Estimates for ideal, clean interfaces

Q: What does ML-r2SCAN+rVV10 give for a film of P4/nmm calcium hydride iodide (001) on I-42d copper indium diselenide (101)?
A: The interface separation energy is 0.17 J/m^2.

Task: estimate the ML-r2SCAN+rVV10 result for I4/mmm WSi2(001) on P-3m1 SnSe2(0001) (remark: this method failed a lab check: work of separation).
Answer: interface separation energy 1.28 J/m^2

Q: What does ML-r2SCAN+rVV10 give for a film of Pm-3m MgAg(110) on Fm-3m rhodium(111)?
A: The interface separation energy is 3.48 J/m^2.

Task: estimate the ML-r2SCAN+rVV10 result for Fddd TiSi2(001) on I4/mcm Pt3Ge(211).
Answer: interface separation energy 3.86 J/m^2